Within ML-r2SCAN+U, Mg2CdSi3Sn3O15 [No. 1] is found to have an elastic stiffness constant C66 of 65 GPa. Within ML-r2SCAN+U, Mg5CdCu2SnSe4O6 [No. 1] (300 K) is found to have a phonon thermal conductivity for a grain size of 100 nm of 1.8 W/(m·K). Y2MgIr2 [No. 127] was studied in ML-DFT (r2SCAN), where its bulk modulus equals 108 GPa. Within ML-r2SCAN with spin–orbit coupling, LiCs2RhBr6 [P-3m1] is found to have a spin-splitting coefficient αVB of 0.000 eV Å. Sc3HfN [No. 8] was studied in ML-DFT (r2SCAN), where its ρ equals 5.8 g/cc. Within ML-DFT (r2SCAN), Al5V7B16 [Pmma] is found to have a DOS at EF of 0.27 per eV per atom. bcc Cr (110)/α-Ta (110) was studied in ML-r2SCAN+rVV10, where its Φ(film) − Φ(substrate) equals -0.2 eV. Y7Al8CO24 [Imma] was studied in ML-r2SCAN with spin–orbit coupling, where its spin-orbit-induced spin splitting in the conduction band equals 0 meV. Within ML-DFT (r2SCAN), Pt4CuGe [No. 12] is found to have a reflectance (λ = 650 nm) of 63 %. BaAl4AgPt10Rh [No. 99] was studied in ML-DFT (r2SCAN), where its elastic stiffness constant C13 equals 127 GPa. Within ML-DFT (r2SCAN), Ca5TeAu6 [Immm] is found to have a DOS(EF) (with SOC) of 0.42 per eV per atom. Within ML-r2SCAN shifted to the HSE06 gap, Y3TaS7 [No. 2] is found to have a zero-frequency electronic refractive index of 2.8. Within ML-r2SCAN+U shifted to the HSE06 gap, Mg6Mn2NbP3O18 [Cc] is found to have a long-wavelength Δn of 0.03. Within ML-r2SCAN+rVV10 shifted to the HSE06 gap, Na(NH3)2Cl [No. 63] is found to have a direct absorption edge (α = 10 μm⁻¹) of 7.1 eV. Substitutional S on the F site in CsBF4 [No. 62] (optimal growth conditions for forming the defect) was studied in ML-r2SCAN with HSE06 band edges (remark: further charges may be stable), where its formation energy at the VBM for charge state 0 equals 2.1 eV. Co2SiO5 [No. 58] was studied in ML-hybrid DFT (HSE06), where its reflectance in the transparent region below the gap equals 0.12.